K3AsSe4 (Pnma), (001) surface
functional: ML-r2SCAN+rVV10
E_vac − E_VBM: 4.52 eV

NiSc2O5 (P-1), (100) surface
functional: ML-r2SCAN+U
E_vac − E_VBM: 6.60 eV

AsBi2O8Sb (P21), (001) facet
functional: ML-r²SCAN
E_vac − E_VBM: 6.09 eV

thallium monobromide (P-3m1), (10-12) facet
functional: ML-r2SCAN+rVV10
E_vac − E_VBM: 5.69 eV

bismuth vanadium tetraoxide (P42nm), (110) facet
functional: ML-r²SCAN
E_vac − E_VBM: 7.02 eV

indium monophosphide (Pmn21), (210) facet
functional: ML-r²SCAN
E_vac − E_VBM: 5.39 eV

AgCa2PaS5 (P-1), (21-1) facet
functional: ML-r2SCAN+rVV10
E_vac − E_VBM: 5.52 eV

As3Ga4Sb (Cmcm), (110) facet
functional: ML-r2SCAN+rVV10
E_vac − E_VBM: 5.02 eV

CaMg4S5 (C2/m), (110) facet
functional: ML-r2SCAN+rVV10
E_vac − E_VBM: 5.65 eV

Sr2ZnI6 (P-1), (010) surface
functional: ML-r2SCAN+rVV10
E_vac − E_VBM: 6.63 eV

zinc tin diphosphide (I-42d), (110) facet
functional: ML-r²SCAN
E_vac − E_VBM: 5.42 eV

Cd3Cs2Te4 (Ibam), (010) facet
functional: ML-r2SCAN+rVV10
E_vac − E_VBM: 4.13 eV

Cs3KSe6Th2 (C2/m), (101) facet
functional: ML-r2SCAN+rVV10
E_vac − E_VBM: 4.36 eV

CCl2Er2 (R-3m), (0001) facet
functional: ML-r2SCAN+rVV10
remark: 4f levels left out
E_vac − E_VBM: 5.94 eV

tin hexathiohypodiphosphate (P21/c), (111) facet
functional: ML-r2SCAN+rVV10
E_vac − E_VBM: 5.98 eV

Al4O8Ti (C2/m), (31-1) facet
functional: ML-r²SCAN
E_vac − E_VBM: 7.14 eV